# Predictions of a model fitted to DFT for materials that may not exist (not simulated directly)

[ML-r2SCAN meta-GGA] tetragonal GeLaNi₂Sb (P4/nmm, #129): room-temperature resistivity = 24.5 μΩ-cm
[ML-r2SCAN meta-GGA] tetragonal Ga₂Pd₂Th (I4/mmm, #139): room-temperature resistivity = 30.4 μΩ-cm
[ML-r2SCAN meta-GGA] Zr7Ni2Zn (P4/mbm): room-temperature resistivity = 170 μΩ-cm
[ML-DFT (PBEsol)] monoclinic B₄Co₂IrMn (P2₁/m, #11): room-temperature resistivity = 34.2 μΩ-cm
[ML-r2SCAN meta-GGA] tetragonal DyMgSn (I4/mmm, #139): room-temperature resistivity = 26.6 μΩ-cm
[ML-DFT (PBEsol)] ZnFe4Al8 (I4/mmm): room-temperature resistivity = 24.2 μΩ-cm
[ML-r2SCAN meta-GGA] tetragonal Ag₂BRu₂Y (P4/mmm, #123): room-temperature resistivity = 25.9 μΩ-cm
[ML-r2SCAN meta-GGA] tetragonal Co₄NaSi₂ (P4/nmm, #129): room-temperature resistivity = 23.0 μΩ-cm
[ML-r2SCAN meta-GGA] orthorhombic BrN₇Ti₇V (Pnnm, #58): room-temperature resistivity = 71 μΩ-cm
[ML-r2SCAN meta-GGA] triclinic Pd₃Sb₃Sr₂ (P-1, #2): room-temperature resistivity = 61 μΩ-cm
[ML-DFT (PBEsol)] hexagonal CSi₂Y₆ (P-62m, #189): room-temperature resistivity = 121 μΩ-cm
[ML-DFT (PBEsol)] Nb2W3Ir (Pmc21): room-temperature resistivity = 23.7 μΩ-cm
[ML-r2SCAN meta-GGA] tetragonal La₄Si₄Th (P4/mbm, #127): room-temperature resistivity = 137 μΩ-cm
[ML-PBEsol with spin–orbit coupling] tetragonal Si₃W (P4/mmm, #123): room-temperature resistivity = 17.6 μΩ-cm
[ML-r2SCAN meta-GGA] orthorhombic Cu₂Pd₂SiSr (Cmmm, #65): room-temperature resistivity = 15.7 μΩ-cm
[ML-DFT (PBEsol)] orthorhombic Al₂CuRh (Cmme, #67): room-temperature resistivity = 18.0 μΩ-cm
[ML-r2SCAN meta-GGA] orthorhombic Bi₃La₄Mg₂O₁₀ (Pmma, #51): room-temperature resistivity = 39.5 μΩ-cm
[ML-DFT (PBEsol)] Ba3Sc2Cr2As2O5 (I4/mmm): room-temperature resistivity = 92 μΩ-cm
[ML-r2SCAN meta-GGA] orthorhombic La₄Sc₂Si₅ (Ibam, #72): room-temperature resistivity = 174 μΩ-cm
[ML-r2SCAN meta-GGA] hexagonal HMo₃N₁₈TeV₁₇ (P6₃mc, #186): room-temperature resistivity = 49 μΩ-cm
[ML-r2SCAN meta-GGA] GaSnGe2 (I-42d): room-temperature resistivity = 28.7 μΩ-cm
[ML-PBEsol with spin–orbit coupling] Yb2Mg2MnFe (R-3c): room-temperature resistivity = 51 μΩ-cm
[ML-DFT (PBEsol)] Pt5Au (C2/m): room-temperature resistivity = 13.7 μΩ-cm
[ML-r2SCAN meta-GGA] cubic Ga₂₀Lu₃Ni₅Tm₂ (F-43m, #216): room-temperature resistivity = 36.1 μΩ-cm